Formula & Space group & Theory & Result \\
\hline
Ca$_6$RuSn$_2$ & P$\bar{6}$2m & ML-DFT (r2SCAN) & ħω_p 1.95 eV \\
Ho$_8$Zn$_9$Ni$_6$Ir$_3$ & P2$_1$/m & ML-DFT (r2SCAN) & ħω_p 2.73 eV \\
LaMg$_3$Si$_8$ & P$\bar{4}$m2 & ML-DFT (r2SCAN) & ħω_p 3.98 eV \\
SrLa$_2$Al$_3$Ga$_{13}$ & P$\bar{3}$1m & ML-r²SCAN, from the Fermi surface & average Drude plasma frequency 4.82 eV \\
Zr$_5$PtSb$_3$ & P6$_3$/mcm & ML-DFT (r2SCAN) & ħω_p 2.81 eV \\
HfNi$_3$P$_2$ & C2/m & ML-DFT (r2SCAN) & ħω_p 2.37 eV \\
MgLaSi & Cmmm & ML-DFT (r2SCAN) & ħω_p 2.40 eV \\
Ca$_{15}$Fe$_2$Pd$_{10}$Pt$_2$ & Cccm & ML-DFT (r2SCAN) & ħω_p 2.16 eV \\